Surrogate-model predictions

Compound & Theory & Remark & Result \\
\hline
C2/m Nb2Se(100) on top of R-3m CuCrO2(1-102) & estimated r2SCAN+rVV10 & this method failed a lab check: work of separation & work of interfacial separation 1.31 J/m2 \\
C2/m Ga4GeO8(20-1) on top of F-43m ZnS(100) & estimated r2SCAN+rVV10 & - & work of interfacial separation 0.52 J/m2 \\
I4/mcm CuAl2(101) on top of R-3m LaCuO2(01-12) & estimated r2SCAN+rVV10 & this method failed a lab check: work of separation & work of interfacial separation 1.6 J/m2 \\
Fm-3m HfN(100) on top of I4/mmm WSi2(110) & estimated r2SCAN+rVV10 & - & work of interfacial separation 2.71 J/m2 \\
Pm-3m Ba3SnO(111) on top of I41/amd Mo2N(100) & estimated r2SCAN+rVV10 & - & work of interfacial separation 1.81 J/m2 \\
C2/c NdB3O6(10-1) on F-43m AlAs(100) & estimated r2SCAN+rVV10 & - & work of interfacial separation 0.86 J/m2 \\
P63/mmc Co(0001) on Fd-3m ZrMo2(100) & estimated r2SCAN+rVV10 & - & work of interfacial separation 4.02 J/m2 \\
Hf(0001) on top of B-terminated aluminium diboride-structured HfB2(0001) & estimated r2SCAN+rVV10 & this method has passed no lab check, and failed one on pairs that react & work of separation (WoS) 7.71 J/m2 \\